Estimates from a network trained on simulations for possibly hypothetical materials:

Crystal  Theory  Remark  ΦBn [eV]
PtZn on CdS(10-10)  ML-r²SCAN with HSE06 band edges  this method failed a lab check  0.32
HfSi2 on AlGaN2(000-1)  ML-r²SCAN with HSE06 band edges  this method failed a lab check  1.89
VNi2Ga on 6H-SiC(000-1)  ML-r²SCAN with HSE06 band edges  this method failed a lab check  1.06
LaCu2 contact on β-Ga2O3 (001)  ML-r²SCAN with HSE06 band edges  this method failed a lab check  -0.05
YZn contact on β-Ga2O3 (-201)  ML-r²SCAN with HSE06 band edges  this method failed a lab check  -0.28
AuZn contact on diamond (100)  ML-r²SCAN with HSE06 band edges  this method failed a lab check  4.70
VNi2Ga on Si(001), with segregated B  ML-r²SCAN with HSE06 band edges  this method failed a lab check  0.49
CaSi2 contact on H-terminated diamond (100)  ML-r²SCAN with HSE06 band edges  this method failed a lab check  3.79
Ta3B4 on GaAs(001)  ML-r²SCAN with HSE06 band edges  this method failed a lab check  0.64
CaBi2 contact on Ge (110)  ML-r²SCAN with HSE06 band edges  this method failed a lab check  0.64
Ti3SiC2 contact on β-Ga2O3 (100)  ML-r²SCAN with HSE06 band edges  this method failed a lab check  -0.01
TaNi2Ga on 4H-SiC(0001)  ML-r²SCAN with HSE06 band edges  this method failed a lab check  0.97
Ti3Pd5 contact on ZnTe (110)  ML-r²SCAN with HSE06 band edges  this method failed a lab check  0.98
Hf2Si contact on diamond (100)  ML-r²SCAN with HSE06 band edges  this method failed a lab check  3.93
Lu5Si3 contact on BP (110)  ML-r²SCAN with HSE06 band edges  this method failed a lab check  1.27
RhGa contact on O-terminated diamond (110)  ML-r²SCAN with HSE06 band edges  this method failed a lab check  3.79
Cr on Si(001), with segregated Pt  ML-r²SCAN with HSE06 band edges  this method failed a lab check  0.66
PtIn2 contact on GaN (000-1)  ML-r²SCAN with HSE06 band edges  this method failed a lab check  1.98
SrGe contact on H-terminated diamond (111)  ML-r²SCAN with HSE06 band edges  this method failed a lab check  3.08
Pt3Sn contact on 3C-SiC (100)  ML-r²SCAN with HSE06 band edges  this method failed a lab check  0.73
RuO2 on Si(001), with segregated In  ML-r²SCAN with HSE06 band edges  this method failed a lab check  0.55
Cu2As contact on SiGe (110)  ML-r²SCAN with HSE06 band edges  this method failed a lab check  0.70
Ni2Ge contact on SiGe (100)  ML-r²SCAN with HSE06 band edges  this method failed a lab check  0.70
RhBi contact on CdZnTe2 (001)  ML-r²SCAN with HSE06 band edges  this method failed a lab check  0.77
La contact on AlN (000-1)  ML-r²SCAN with HSE06 band edges  this method failed a lab check  2.44
ScPt3 contact on AlAs (001)  ML-r²SCAN with HSE06 band edges  this method failed a lab check  0.80
Ti3Au contact on ZnO (000-1)  ML-r²SCAN with HSE06 band edges  this method failed a lab check  0.00
AuSb2 contact on diamond (100)  ML-r²SCAN with HSE06 band edges  this method failed a lab check  4.42
Rh2Si contact on N-terminated diamond (100)  ML-r²SCAN with HSE06 band edges  this method failed a lab check  3.22
MgB2 contact on SiGe (100)  ML-r²SCAN with HSE06 band edges  this method failed a lab check  0.56
V2Ga5 on SiGe(110)  ML-r²SCAN with HSE06 band edges  this method failed a lab check  0.71
HfRu contact on Si (111)  ML-r²SCAN with HSE06 band edges  this method failed a lab check  0.41